Compound & Space group & Method & n(589 nm) \\
\hline
Mg$_{2}$ScAgSe$_{4}$ & #10 & ML-r²SCAN+rVV10 shifted to the HSE06 gap & 3.04 \\